Estimates for ideal, clean interfaces

cubic Ca(111)/tetragonal KAlF$_{4}$(001) by estimated r2SCAN+rVV10 (remark: this method failed a lab check: work of separation) -> ideal work of separation 0.1 J/m^2